Learned estimates of DFT results

Task: estimate the ML-r2SCAN meta-GGA result for the (100) surface of Y3Al3Ge2 [Cmcm].
Answer: surface energy σ 1.13 J/m²

Task: estimate the ML-GGA-PBEsol result for Ag2InRhSn (111) [Cmcm].
Answer: surface energy σ 1.00 J/m²

Q: What does ML-r2SCAN meta-GGA give for Be23Cl16 (001) [P1]?
A: The surface energy σ is 0.03 J/m².

Q: What does ML-r2SCAN+U give for Au3Cr7O12 (011) [P2_1/c]?
A: The surface energy σ is 1.40 J/m².

Q: What does ML-r2SCAN meta-GGA give for the (010) surface of C7H13NO4 [Pc]?
A: The surface energy σ is 0.16 J/m².

Q: What does ML-r2SCAN+rVV10 give for NNp (01-15) [R-3m]?
A: The surface energy σ is 1.79 J/m².

Q: What does ML-r2SCAN meta-GGA give for Cu2La2Si (411) [I4/mmm]?
A: The surface energy σ is 0.98 J/m².

Task: estimate the ML-r2SCAN meta-GGA result for the (100) surface of Ir9AgAl17 [I-4m2].
Answer: surface energy σ 1.68 J/m²